Estimates for ideal, clean interfaces

{"formula": "ZrGe2(010)/Li3N(11-20) stack", "xc": "ML-estimated r2SCAN+rVV10", "remark": "this method failed a lab check: work of separation", "work of separation [J/m²]": 2.1}